ML-r2SCAN+rVV10 with HSE06 band edges predicts that IrGe(001)/strontium titanate (100) (remark: this method failed a lab check) has an electron injection barrier of 0.34 eV. ML-r2SCAN+rVV10 with HSE06 band edges gives diplatinum silicide (112)/calcium selenide (100) (remark: this method failed a lab check) an electron injection barrier of 1.28 eV. ML-r2SCAN+rVV10 with HSE06 band edges gives ruthenium(0001)/tellurium dioxide (100) (remark: this method failed a lab check) an electron injection barrier of 1.99 eV. ML-r2SCAN+rVV10 with HSE06 band edges predicts that iron(110)/monoclinic hafnium oxide (111) (remark: this method failed a lab check) has an electron injection barrier of 1.64 eV.